# Surrogate-model predictions for real and hypothetical materials

| Formula | Space group | Case | Theory | Remark | Result |
|---|---|---|---|---|---|
| ZrN(100)/single-layer PbI2 | - | - | ML-r2SCAN+rVV10 | - | unrelaxed work of separation W_sep 1.5 J m⁻² |
| Hf3Si2TePt3 | P63/mmc | - | ML-DFT (r2SCAN) | - | ρ(300 K) 70 uOhm cm |
| Pd(100)/single-layer HfSe2 | - | - | ML-r2SCAN+rVV10 | - | unrelaxed work of separation W_sep 1.4 J m⁻² |
| amorphous Ga0.49As0.12Se0.39 | - | - | ML-hybrid DFT (HSE06) | a learned potential made the glass | predicted band gap Eg excluding band-tail states 2.3 eV |
| Nd2Cu2O5 (061) | Pbam | - | ML-DFT (r2SCAN) | - | E_surf 1.2 J m⁻² |
| RuGa contact on ZnO(10-10) | - | - | ML-DFT (r2SCAN) | - | energy per unit interface area 1.3 J m⁻² |
| Ti(10-10)/single-layer ZrNCl | - | - | ML-r2SCAN+rVV10 with HSE06 band edges | this method failed a lab check | electron Schottky barrier -0.2 eV |
| K2Na2PuS4 | P63mc | - | ML-hybrid DFT (HSE06) | - | predicted band gap Eg 1.7 eV |
| K2Li6HfTe6 | R-3 | - | ML-r2SCAN+rVV10 | - | predicted band gap Eg 1.8 eV |
| Ag2MgF8 | P21/c | - | ML-DFT (r2SCAN) | without LO-TO splitting | highest-frequency Γ mode without LO–TO splitting 636 cm⁻¹ |
| Ti28Au12Si2Fe21 | P-1 | (011) surface | an ML model of the study of adsorption in HSE06+D4 (starting from r2SCAN's structures) | - | HSE06+D4 adsorption energy of oxygen -2.7 eV |
| Mg7Be7SnCl30 | Cmcm | - | ML-r2SCAN+rVV10 | without LO-TO splitting | highest-frequency Γ mode without LO–TO splitting 684 cm⁻¹ |
| NASICON-type SrZr4(PO4)6 | - | N substitutional on O, in the growth that favours it most | ML-r2SCAN with HSE06 band edges | further charges may be stable | ΔHf (EF = E_VBM + Eg/2) 2.0 eV |
| amorphous In0.8Sb0.02Te0.18 | - | - | ML-r2SCAN+rVV10 | a learned potential made the glass | elastic modulus 37 GPa |
| TiPd6Sn | P4/mmm | - | ML-DFT (r2SCAN) | - | E_f -0.6 eV atom⁻¹ |
| V2Sn6As2SO | P-1 | - | ML-DFT (r2SCAN) | - | unscreened plasma frequency 2.5 eV |
| melilite-type Ba2ZnGe2O7 | - | Co substitutional on Zn | ML-r2SCAN with HSE06 band edges | further charges may be stable | (+/0) charge transition level above the VBM 2.2 eV |
| solid solution of ruthenium in nickel at a temperature of 500 K | - | - | ML-DFT (r2SCAN) | - | free energy of solute segregation to grain boundaries -0.2 eV |
| NF3 (nitrogen trifluoride) | Cm | - | ML-hybrid DFT (HSE06) | - | predicted band gap Eg 9.0 eV |
| junction between SrZr0.75Hf0.25O3 and SrZr0.25Ti0.75O3 on KTaO3(001) | - | - | an ML model of a dielectric-dependent hybrid + spin-orbit coupling | this method failed a lab check | band offset CBM(SrZr0.25Ti0.75O3) − CBM(SrZr0.75Hf0.25O3) -1.8 eV |
| cubic RhSi(110) on top of tetragonal Ta2Ni(101) | - | - | ML-r2SCAN+rVV10 | this method failed a lab check | work of separation W_sep 4.5 J m⁻² |
| Ca2Cu3In | P63/mmc | (0001) surface | ML-DFT (r2SCAN) | - | electron work function 2.7 eV |
| amorphous HfZrAlSiOxNy (Hf:Zr:Al:Si = 35:29:20:16, O:N = 75:25) | - | - | ML-r2SCAN+rVV10 | a learned potential made the glass | elastic modulus 146 GPa |
| LaTi3N4 (10-13) | P63/mmc | - | ML-DFT (r2SCAN) | - | E_surf 1.4 J m⁻² |